Estimates from a network trained on simulations for materials that may not exist (not calculations).

Substitutional C on the O site ($\mathrm{C_{O}}$) in tetragonal CsAgO [#139] was studied in ML-r2SCAN+rVV10 with HSE06 band edges (remark: further charges may be stable), where its (0/-) CTL above the VBM equals 2.45 eV. A Mn-site vacancy ($\mathrm{V_{Mn}}$) in orthorhombic Pb$_{5}$ZrMn$_{4}$O$_{15}$ [#35] was studied in ML-hybrid DFT (HSE06) (remark: further charges may be stable), where its (0/-) CTL above the VBM equals 0.50 eV. Within ML-r2SCAN with HSE06 band edges, substitutional Te on the S site ($\mathrm{Te_{S}}$) in orthorhombic Ga$_{2}$S$_{3}$ (digallium trisulfide) [#44] (remark: further charges may be stable) is found to have a (0/-) CTL above the VBM of 2.39 eV. Substitutional Li on the Be site ($\mathrm{Li_{Be}}$) in tetragonal MgBeSn$_{2}$P$_{4}$ [#82] was studied in ML-r2SCAN with HSE06 band edges (remark: further charges may be stable), where its (0/-) CTL above the VBM equals 0.07 eV. Within ML-r2SCAN with HSE06 band edges, Fe on Nb's site in NbO(AsO4) [P4/n] (remark: further charges may be stable) is found to have a (0/-) CTL above the VBM of 2.09 eV. Within ML-hybrid DFT (HSE06), Zn on Se's site in Cd3ZnSe4 [P-43m] (remark: further charges may be stable) is found to have a (0/-) CTL above the VBM of 1.99 eV. Within ML-r2SCAN with HSE06 band edges, a P-site vacancy ($\mathrm{V_{P}}$) in tetragonal ZnSnP$_{2}$ (zinc tin diphosphide) [#122] (remark: further charges may be stable) is found to have a (0/-) CTL above the VBM of 0.94 eV. Substitutional Mn on the Ni site ($\mathrm{Mn_{Ni}}$) in orthorhombic Ni$_{2}$In$_{2}$O$_{5}$ [#46] was studied in ML-r2SCAN with HSE06 band edges (remark: further charges may be stable), where its (0/-) CTL above the VBM equals 2.36 eV. Within ML-DD-RSH-CAM, substitutional O on the P site ($\mathrm{O_{P}}$) in cubic PtP$_{2}$ (platinum diphosphide) [#205] (remark: further charges may be stable) is found to have a (0/-) CTL above the VBM of 1.10 eV. Within ML-hybrid DFT (HSE06), substitutional Nb on the W site ($\mathrm{Nb_{W}}$) in hexagonal WMoSe$_{4}$ [#187] (remark: further charges may be stable) is found to have a (0/-) CTL above the VBM of 0.11 eV. Within ML-r2SCAN with HSE06 band edges, a Hg antisite on the Zn site ($\mathrm{Hg_{Zn}}$) in triclinic HgZn$_{15}$Si$_{8}$O$_{32}$ [#1] (remark: further charges may be stable) is found to have a (0/-) CTL above the VBM of 3.90 eV. Substitutional K on the Ba site ($\mathrm{K_{Ba}}$) in rhombohedral BaAl$_{2}$N$_{2}$O$_{7}$ [#155] was studied in ML-DD-RSH-CAM (remark: further charges may be stable), where its (0/-) CTL above the VBM equals 2.50 eV. Within ML-r2SCAN+rVV10 with HSE06 band edges, substitutional Mg on the La site ($\mathrm{Mg_{La}}$) in orthorhombic SrLaAgSe$_{2}$S [#63] (remark: further charges may be stable) is found to have a (0/-) CTL above the VBM of 0.34 eV. Within ML-r2SCAN with HSE06 band edges, substitutional Si on the B site ($\mathrm{Si_{B}}$) in monoclinic AgBO$_{2}$ (silver metaborate) [#9] (remark: further charges may be stable) is found to have a (0/-) CTL above the VBM of 1.09 eV. Substitutional Ni on the Zn site ($\mathrm{Ni_{Zn}}$) in tetragonal CdZnSe$_{2}$ [#115] was studied in ML-r2SCAN+rVV10 with HSE06 band edges (remark: further charges may be stable), where its (0/-) CTL above the VBM equals 1.76 eV. A H-site vacancy ($\mathrm{V_{H}}$) in monoclinic CsBa(BH$_{4}$)$_{3}$ [#11] was studied in ML-r2SCAN with HSE06 band edges (remark: further charges may be stable), where its (0/-) CTL above the VBM equals 5.83 eV.